Estimated by a model fitted to DFT

4H-SiC (space group No. 186), Feᵢ–Oᵢ center; ML-predicted HSE06 hybrid DFT (remark: shallow levels aren't counted); transition level ε(-1/0) measured from the VBM 2.29 eV
tungstenite (WS₂) (space group No. 194), In_W–Se_S center; surrogate HSE06 hybrid DFT; E_b (neutral defects, isolated defects minus complex) -0.06 eV